{"formula": "Fe2SSi", "sg": "P21/c", "xc": "ML-r2SCAN", "reflectance (550 nm) [%]": 47.6}
{"formula": "Bi(0001) (R3̄m) on a VN(100) (Fm3̄m) substrate", "xc": "ML-r2SCAN+rVV10", "shortest distance across [Å]": 3.01}